# Learned estimates of DFT results for materials that may not exist (not first-principles results)

formula; method; specific interface energy γ_i [J/m^2]
BP (001) contacted by PtIn2; ML-DFT-r2SCAN; 1.23
O-terminated diamond (001) contacted by VIr; ML-DFT-r2SCAN; -2.81
InGaP2 (001) contacted by RuSb; ML-DFT-r2SCAN; 0.57
Pd3B on GaAs(001); ML-DFT-r2SCAN; 0.50